Compound, Space group, Theory, IP [eV]
monoclinic Mg3Ga4SiAs6(10-3), "P2_1/m, no. 11", ML-DFT (r2SCAN), 4.4